{"compound": "CaMgMnAl", "space_group": "Amm2", "method": "ML-DFT-r2SCAN", "estimated band gap Eg [eV]": 0.00}
{"compound": "N2Sc6Sn3", "space_group": "No. 139", "method": "ML-DFT-r2SCAN", "K0 [GPa]": 88}